Surrogate-model predictions for materials that may not exist:

Compound; Space group; System; Functional; Remark; Result
SrCr2PaO8; I-4m2; -; ML-r2SCAN+U; -; hole mass 4.2 m_e
glassy Ca-In-S-Te (22 at.% In, 19 at.% S and 14 at.% Te, balance Ca); -; -; ML-r2SCAN+rVV10; a learned potential made the glass; density 3.85 g/cm³
MgCr2Ge3Rh2O13 (103); P-1; -; ML-r2SCAN+U; -; ionization potential 5.76 eV
Bi4Fe4O11S; P1; -; ML-r2SCAN+D4; -; bulk modulus 66 GPa
CaNbPO6; I-4; 300 K; ML-r2SCAN meta-GGA; -; isotopically pure lattice thermal conductivity 3.2 W/(m K)
monolayer MoSi2N4 on Os(0001); -; -; ML-r2SCAN+rVV10; -; unrelaxed work of separation 0.45 J/m²
AlGaAs2(110)/HfB2 interface; -; -; ML-r2SCAN meta-GGA; -; interface energy 1.83 J/m²
ZrN(100)/ZrS3 monolayer; -; -; ML-r2SCAN+rVV10; -; unrelaxed work of separation 2.98 J/m²
P42/mnm CoF2(110)/P6/mmm LaCu2(0001) interface; -; -; ML-r2SCAN+rVV10; this method failed a lab check; work of separation 2.03 J/m²
Ra4Y2Mo3N6O8; P21; -; ML-r2SCAN meta-GGA; -; predicted band gap 1.99 eV
InGa2Ag4AuS8; C2/m; -; ML-r2SCAN+rVV10; -; bulk modulus 60 GPa
GaCrV2O6; R3; -; ML-r2SCAN+U; -; formation energy -2.37 eV per atom